# Output of a DFT surrogate (not simulated directly)

Q: What does ML-r2SCAN+rVV10 give for W (110) on top of ilmenite-structured ZnTiO3 (0001) (remark: this method failed a lab check)?
A: The work of separation W_sep is 1.56 J/m².

Task: estimate the ML-r2SCAN+rVV10 result for Zn (0001) on top of fluorite-structured ThO2 (110) (remark: this method failed a lab check).
Answer: work of separation W_sep 0.96 J/m²

Task: estimate the ML-r2SCAN+rVV10 result for Ga (010) on top of Ta-terminated ε-Fe2N-structured Ta2N (0001) (remark: this method failed a lab check).
Answer: work of separation W_sep 3.89 J/m²

Task: estimate the ML-r2SCAN+rVV10 result for Ni (001) on top of molybdenum disilicide-structured WSi2 (110) (remark: this method failed a lab check).
Answer: work of separation W_sep 4.81 J/m²

Q: What does ML-r2SCAN+rVV10 give for Mo (110) on top of CuAl2-structured Ni2B (101) (remark: this method failed a lab check)?
A: The work of separation W_sep is 4.96 J/m².

Q: What does ML-r2SCAN+rVV10 give for CuPd (110) on top of bixbyite-structured Sc2O3 (110) (remark: this method failed a lab check)?
A: The work of separation W_sep is 1.28 J/m².

Task: estimate the ML-r2SCAN+rVV10 result for Fe(110) on WSi2(001) (molybdenum disilicide structure) (remark: this method failed a lab check).
Answer: work of separation W_sep 4.29 J/m²

Q: What does ML-r2SCAN+rVV10 give for Zn (0001) on top of N-terminated antiperovskite-structured Ti3AlN (001) (remark: this method failed a lab check)?
A: The work of separation W_sep is 1.71 J/m².

Q: What does ML-r2SCAN+rVV10 give for Ni (111) on top of B-terminated aluminium diboride-structured TaB2 (0001) (remark: this method failed a lab check)?
A: The work of separation W_sep is 4.23 J/m².

Task: estimate the ML-r2SCAN+rVV10 result for K (110) on top of baryte-structured BaSO4 (100) (remark: this method failed a lab check).
Answer: work of separation W_sep 0.27 J/m²

Task: estimate the ML-r2SCAN+rVV10 result for Ir(111) on MgTiO3(10−14) (ilmenite structure) (remark: this method failed a lab check).
Answer: work of separation W_sep 1.20 J/m²

Q: What does ML-r2SCAN+rVV10 give for Pd (001) on top of TaN-terminated TaN (11−21) (ε-TaN type) (remark: this method failed a lab check)?
A: The work of separation W_sep is 3.64 J/m².

Q: What does ML-r2SCAN+rVV10 give for CoAl (110) on top of rock salt-structured VC (001) (remark: this method failed a lab check)?
A: The work of separation W_sep is 2.75 J/m².

Task: estimate the ML-r2SCAN+rVV10 result for Mo (110) on top of rhombohedral MoB2-structured MoB2 (01−12) (remark: this method failed a lab check).
Answer: work of separation W_sep 4.48 J/m²

Task: estimate the ML-r2SCAN+rVV10 result for AgMg (110) on top of Ti-terminated 211 MAX-structured Ti2AlC (0001) (remark: this method failed a lab check).
Answer: work of separation W_sep 3.10 J/m²

Task: estimate the ML-r2SCAN+rVV10 result for Al3Sc (111) on top of anti-anatase-structured Mo2N (101) (remark: this method failed a lab check).
Answer: work of separation W_sep 3.28 J/m²

Task: estimate the ML-r2SCAN+rVV10 result for Al (111) on top of scheelite-structured CaWO4 (001) (remark: this method failed a lab check).
Answer: work of separation W_sep 0.57 J/m²

Task: estimate the ML-r2SCAN+rVV10 result for In (101) on top of cubic perovskite-structured KTaO3 (110) (remark: this method failed a lab check).
Answer: work of separation W_sep 0.51 J/m²

Task: estimate the ML-r2SCAN+rVV10 result for Cu (111) on top of rock salt-structured VN (110) (remark: this method failed a lab check).
Answer: work of separation W_sep 2.84 J/m²

Q: What does ML-r2SCAN+rVV10 give for La (111) on top of pseudobrookite-structured Ta3N5 (011) (remark: this method failed a lab check)?
A: The work of separation W_sep is 2.44 J/m².

Q: What does ML-r2SCAN+rVV10 give for Fe(110) on NaF(001) (rock salt structure) (remark: this method failed a lab check)?
A: The work of separation W_sep is 0.43 J/m².

Q: What does ML-r2SCAN+rVV10 give for Os(0001) on Ta2B(101) (CuAl2 structure) (remark: this method failed a lab check)?
A: The work of separation W_sep is 5.39 J/m².

Task: estimate the ML-r2SCAN+rVV10 result for Ti (0001) on top of N-terminated ε-Fe2N-structured Ta2N (11−21) (remark: this method failed a lab check).
Answer: work of separation W_sep 4.81 J/m²

Q: What does ML-r2SCAN+rVV10 give for Cd (0001) on top of cubic perovskite-structured KTaO3 (110) (remark: this method failed a lab check)?
A: The work of separation W_sep is 0.46 J/m².